Estimated by a model fitted to DFT

[ML-estimated r2SCAN+rVV10] hexagonal Sr(10-11) grown on cubic SrHg(110): separation work = 0.9 J/m2
[ML-estimated r2SCAN+rVV10] C(0001) (graphite structure) covered by K(110) (remark: this method failed its lab check): ideal work of separation (W_sep) = 0.5 J/m2
[ML-estimated r2SCAN+rVV10] TiSi2-type RuAl₂(111) grown on rhombohedral CaCO₃(0001): separation work = 0.8 J/m2
[ML-estimated r2SCAN+rVV10] α-Pt₂Si(100) grown on tetragonal Si₃Ge(110) [diamond structure (100)] (remark: this method failed a lab check: work of separation): separation work = 2.6 J/m2
[ML-estimated r2SCAN+rVV10] K(110) on VB(101) (CrB structure) (remark: this method has passed no lab check, and failed one on pairs that react): ideal work of separation (W_sep) = 1.2 J/m2
[ML-estimated r2SCAN+rVV10] Cmcm YGe(010) on C2/m CuNbO3(110) (remark: this method failed a lab check: work of separation): separation work = 1.9 J/m2
[ML-estimated r2SCAN+rVV10] β-K₂SO₄(100) grown on cubic MgAl₂O₄(111): separation work = 1.8 J/m2
[ML-estimated r2SCAN+rVV10] P63/mmc WSe2(0001) on R-3 MgPdF6(0001): separation work = 0.5 J/m2
[ML-estimated r2SCAN+rVV10] fcc Rh(100) grown on orthorhombic PdSi(111): separation work = 4.9 J/m2
[ML-estimated r2SCAN+rVV10] I4/mmm HfH2(112) on Fm-3m Ca(111): separation work = 1.6 J/m2
[ML-estimated r2SCAN+rVV10] P63/mmc TaS2(0001) on I4/mmm NbGa3(001): separation work = 1.5 J/m2
[ML-estimated r2SCAN+rVV10] bcc K(110) grown on trigonal Ti₂O(01-11): separation work = 0.6 J/m2